Estimates, from a fitted model

# ML-estimated melting point [kelvins]; ML-estimated Debye temperature [kelvins]
Ti0.42Zr0.58Te2 1455 186
Cu0.98Cd0.02Cl2 612 180
Dy2FeS4 1802 285
EuInP2 1431 255
Hg3Mg3CdTe7 1040 154
Ir23B6 2030 321
CPtBi 1171 208
Er2W4S11 1670 271
Tl3CoCl6 610 134
HfMgSe3 1554 241
Cs3PrBr6 1035 115
bromine(I) fluoride 250 144
La0.99Nd0.01 1190 145
Cs2MgTeBr8 786 123
Cr2Fe 1736 543
Rb3NaCd3CoF13 1056 290
Si0.02Hf0.98N0.94 3525 440
neodymium sulfoiodide 1545 181
AgZn2InSe4 1333 219
FeY2O4 2127 447
RbSn2Cl5 574 165
Al2WO6 1934 734
BiI0.24Cl0.76 633 115
EuB 1629 247
MgSb 999 248
Te2AuPt3 1290 174
Tl2PtF6 [#164] 753 155
Tb2I15P3 583 109
Tl2V5 1468 284
CaRe 1645 215
Si2Sn 1093 387
Mn5O2 [#15] 1575 427